These calculated values have been blurred a little, so none is exact

When the nearest-neighbour pair of N on the O sublattice and Ti substituting for In in bixbyite In2O3 is calculated with approximate HSE06, the complex binding energy for total charge 0 is 0.63 eV.

We ran approximate HSE06 on a single Nb atom replacing Hf immediately neighbouring one Sc atom in place of a host Hf atom in monoclinic HfO2 and found that its binding energy evaluated at mid-gap is 0.35 eV.

We ran approximate HSE06 on a complex of H at an interstitial site and one N atom in place of a host Si atom at nearest-neighbour separation in diamond cubic Si and found that its complex binding energy, N_Si(-1) + H_i(+1) → N_Si–H_i(0) is 2.42 eV.

We ran approximate HSE06 on a complex of germanium at an aluminum site and yttrium on the aluminum site in 2H-AlN and found that its binding energy (positive if they attract) (between neutral defects) is 0.48 eV.

We ran approximate HSE06 on the first-neighbour pair formed by a single Ge atom replacing Si and a single Na interstitial in α-quartz SiO2 (P3221) and found that its binding energy for E_F pinned at mid-gap is -0.77 eV.

We ran approximate HSE06 on an empty Zr lattice site directly beside H at an interstitial site in Hf0.5Zr0.5O2 in hafnia's polar orthorhombic form, with Hf and Zr in alternate (001) planes (remark: v_Zr can rearrange into a lower defect) and found that its complex binding energy, v_Zr(-4) + H_i(+1) → v_Zr–H_i(-3) is 1.8 eV.

We ran approximate HSE06 on a complex of a vacancy on the Zn site and a vacant Zn site in wurtzite ZnO (P63mc) (remark: the host may rearrange around v_Zn–v_Zn(0)) and found that its binding energy for all-neutral constituents is 1.72 eV.

When C on O's site next to Si on Al's site in α-Al2O3 is calculated with approximate HSE06 (remark: the host may rearrange around C_O–Si_Al(+7); C_O–Si_Al(+7) may not be converged; C_O(+6) may not be converged), the binding energy (positive if they attract) (Fermi level at the valence band's top) is -2.2 eV.

When B on N's site next to Mg on B's site in hexagonal BN is calculated with approximate HSE06 (remark: B_N–Mg_B(-3) has rearranged away from the named sites; B_N–Mg_B(-3) may not be converged), the complex binding energy for total charge -3 is -0.11 eV.

When substitutional C on the O site with a single Cl atom replacing O as its nearest neighbour in monoclinic ZrO2 is calculated with approximate HSE06 (remark: a level of C_O–Cl_O may be missing), the binding energy (positive if they attract) (C_O(+3) + Cl_O(+1) → C_O–Cl_O(+4)) is -0.48 eV.

We ran approximate HSE06 on Al on Ga's site next to C on Ga's site in wurtzite GaN and found that its equilibrium binding energy at the conduction band's bottom is -0.49 eV.

When B on Si's site next to Y on Hf's site in HfSiO4 (I41/amd) is calculated with approximate HSE06, the binding energy at E_F = the conduction band's bottom is -0.11 eV.

We ran approximate HSE06 on Hf substituting for In with the Ga monovacancy as its nearest neighbour in crystalline InGaZnO4, with Ga and Zn ordered in rows (remark: Hf_In–v_Ga(+3) can rearrange into a lower defect; the host may rearrange around Hf_In–v_Ga(+3); Hf_In–v_Ga can rearrange into a lower defect; the host may rearrange around v_Ga(0); v_Ga can rearrange into a lower defect) and found that its binding energy (positive if they attract) (Fermi level at the valence band's top) is 1.15 eV.

When the Li_Ga-N_O complex in beta-Ga2O3 (C2/m) is calculated with approximate HSE06 (remark: Li_Ga–N_O(+5) has rearranged away from the named sites; the host may rearrange around Li_Ga–N_O(+5); Li_Ga–N_O(+5) may not be converged), the complex binding energy for total charge +5 is 3.55 eV.

When N substituting for C adjacent to Mg on the Si sublattice in 4H-SiC (P63mc) is calculated with approximate HSE06, the binding energy (positive if they attract) (Mg_Si(-2) + N_C(+1) → Mg_Si–N_C(-1)) is 2.08 eV.